# Values estimated by a neural network for possibly hypothetical materials

ML-HSE06 run on Sc11AgSb3IO28 (space group P2) finished: theoretical density = 5.01 g/cc
ML-r2SCAN run on Gd2O7Se2SiZr2 (space group P-1) finished: IIR of the strongest band = 1662 km/mol
ML-r2SCAN run on CoSc2Se (space group Cmcm) finished: reflectance (λ = 450 nm) = 39.6 %
ML-r2SCAN run on Fe2IrO6Y (space group Fm-3m) finished: magnon bandwidth = 77 meV
ML-r2SCAN run on AlMo5Y6 (space group P2_1/m) finished: optical dielectric constant (real part, 633 nm) = 0.8
ML-r2SCAN+U shifted to the HSE06 gap run on Ag3CoCr2O24V6 (space group P1) finished: direct absorption onset at α = 1 μm⁻¹ = 1.84 eV
ML-r2SCAN+rVV10 run on BiLa2Se3 (space group Immm) finished: reflectivity at the bottom of the spectral dip = 21.8 %
ML-r2SCAN+rVV10 run on amorphous Ni91Bi9 oxide (remark: a learned potential made the glass) finished: average coordination number of the cations = 4.79